Surrogate-model predictions

formula & functional & remark & work of separation [J/m²] \\
\hline
Fm-3m YB12(110) on top of Pnma Sb2S3(101) & surrogate r2SCAN+rVV10 & this method failed a lab check: work of separation & 1.8 \\
Fm-3m CsF(110) on top of Immm RbO(011) & surrogate r2SCAN+rVV10 & - & 0.3 \\
La(001)/LaGaO3(100) (orthorhombic perovskite structure) interface & surrogate r2SCAN+rVV10 & this method failed a lab check: a work of adhesion's change between two substrates & 2.2 \\
I4_1/amd SrCu2O2(100) on top of P6_3/mmc WS2(0001) & surrogate r2SCAN+rVV10 & - & 0.7 \\
P-6m2 TaN(10-10) on top of P6_3mc BeO(11-20) & surrogate r2SCAN+rVV10 & this method failed a lab check: work of separation & 0.4 \\
Fm-3m Rh2P(111) on top of P6_3/mmc Zr(0001) & surrogate r2SCAN+rVV10 & - & 3.8 \\
P4/mmm CoPt(001) on Pm-3m PrHg(111) & surrogate r2SCAN+rVV10 & - & 3.7 \\
Pm-3m YAg(110) on top of R32 Ni3S2(10-11) & surrogate r2SCAN+rVV10 & - & 2.5 \\
Pm-3m Ti3AlN(100) on top of Fm-3m TaC(100) & surrogate r2SCAN+rVV10 & - & 2.6 \\
Im-3m Ta(110) on Fddd Ag2SeO4(011) & surrogate r2SCAN+rVV10 & this method failed a lab check: work of separation & 4.7 \\
P4/nmm PbClF(001) on top of Fm-3m Li3Sb(100) & surrogate r2SCAN+rVV10 & - & 0.5 \\
Fd-3m Bi2Ir2O7(111) on top of Fm-3m CoSi2(111) & surrogate r2SCAN+rVV10 & - & 3.4 \\
CuPd(110)/CoSi(110) (FeSi structure) interface & surrogate r2SCAN+rVV10 & this method has passed no lab check, and failed one on pairs that react & 3.6 \\
F-43m BeTe(100) on top of Pnnm OsP2(101) & surrogate r2SCAN+rVV10 & - & 1.7 \\
Fm-3m ThGe(100) on top of I4/mcm W5Si3(100) & surrogate r2SCAN+rVV10 & - & 2.2 \\
Pnma YScO3(001) on F-43m DyNiSb(110) & surrogate r2SCAN+rVV10 & - & 1.4 \\
P2/c ScNbO4(010) on top of Pnma Sr3GeO(010) & surrogate r2SCAN+rVV10 & - & 1.5 \\
Mg(0001)/WB(112) (α-MoB structure) interface & surrogate r2SCAN+rVV10 & this method has passed no lab check, and failed one on pairs that react & 2.4 \\
Pnnm PtGe2(010) on top of Fm-3m MgS(100) & surrogate r2SCAN+rVV10 & this method failed a lab check: work of separation & 0.5 \\
P-3m1 Ni2In3(10-10) on top of Pnma CsPbBr3(010) & surrogate r2SCAN+rVV10 & this method failed a lab check: work of separation & 0.7 \\
P6_3/mmc V2AlC(0001) on top of Cmcm VB(010) & surrogate r2SCAN+rVV10 & - & 6 \\
Be(0001)/ZrO2(001) (tetragonal zirconia structure) interface & surrogate r2SCAN+rVV10 & this method failed a lab check: a work of adhesion's change between two substrates & 1 \\
Ga(010)/Bi2O3(010) (bismite structure) interface & surrogate r2SCAN+rVV10 & this method failed a lab check: a work of adhesion's change between two substrates & 0.9 \\
NiAl(110) on IrO2(100) (rutile structure) & surrogate r2SCAN+rVV10 & this method has passed no lab check, and failed one on pairs that react & 3.3 \\
P21/c MoO2(10-1) on P-421c Pd4Se(110) & surrogate r2SCAN+rVV10 & - & 1.6 \\
I4_1/a SrMoO4(001) on top of Pca2_1 HfO2(100) & surrogate r2SCAN+rVV10 & - & 1.5 \\
C2/m CuAl(001) on top of P-3m1 CaCd2Sb2(0001) & surrogate r2SCAN+rVV10 & this method failed a lab check: work of separation & 1.6 \\
R-3m CsICl2(01-12) on top of Pnma SnSe(100) & surrogate r2SCAN+rVV10 & - & 0.2 \\
Fm-3m Cs2SnCl6(111) on top of Pmn2_1 Cu3AsS4(010) & surrogate r2SCAN+rVV10 & - & 0.3 \\
Cmc2_1 WP2(010) on top of P-3m1 PtSe2(0001) & surrogate r2SCAN+rVV10 & - & 0.3 \\
Fm-3m Ir2P(111) on top of Cmcm TiSi2(001) & surrogate r2SCAN+rVV10 & - & 3.9 \\
I4/mcm Hf2Ge(112) on top of Im-3m Ta(110) & surrogate r2SCAN+rVV10 & - & 3.9 \\